Estimates, from a fitted model

Columns: ML-estimated ionization energy [electron-volts]; ML-estimated Young's modulus [GPa]
Na3CoInSe4 [P21/c], 4.60, 32.1
In0.04Ga0.96N, 6.48, 270
AlC2H6S0.6Se0.4Cl3, 6.97, 11.4
Zr0.98Te0.02Br2, 4.88, 44.7
ZrS1.7Se0.3, 6.79, 63
Li0.5GePb1.4Ni0.35S4, 6.01, 47.3
aluminum monoselenide (AlSe), 5.89, 45.1
Ge3O15Sr3Tb4, 6.55, 150
Cs2F6RbTi, 3.07, 39.4
F6PbZr, 8.96, 66
FeCuTeF, 4.95, 48.6
AlFeS3, 5.83, 73
AgBaFS, 5.04, 71
Ag0.16Cs1.84S, 2.88, 18.2
CeN3Zn3 [P63/mmc, #194], 4.41, 185
fluorine (F), 11.58, 8.9
Rb2CeP2, 2.33, 36.2
F4MoN2Rb2, 7.28, 25.9
Cs3Na8Fe2As5, 1.99, 29.4
AsCsRb2, 1.77, 16.1
BaFSeZn, 4.80, 69
BiO3Tl3 [P212121, #19], 5.22, 28.3
K2La3Na4Sb5, 2.76, 44.5
NiPtS3 [C2/m], 5.76, 106